Y2OS2 (P21/c) by ML-r2SCAN -> lattice vibrational free energy at 1000 K -309 meV atom⁻¹
Cs7ZnAg2 (R-3m) by ML-r2SCAN -> imaginary part of the interband dielectric function at 5 eV 1.0
La2SbPAu4 (Cm) by ML-r2SCAN -> imaginary part of the interband dielectric function at 5 eV 7.7
La2Pt3AlSi4 (P-4m2) by ML-r2SCAN -> reflectivity for light of wavelength 650 nm 45 %
boron monoxide (C2/m) by ML-HSE06 -> volume 11 Å³ per atom
BaAg2GeSe3S (Cm) by ML-r2SCAN+rVV10 shifted to the HSE06 gap -> direct absorption edge (α = 1 μm⁻¹) 2.4 eV
Lu3ZrZnRuRh (P1) by ML-r2SCAN -> ρλ figure of merit along the worst transport axis 30 ×10⁻¹⁶ Ω m²
Cs3NaHf2O6 (P213) by ML-r2SCAN -> density of states effective mass of holes 16 mₑ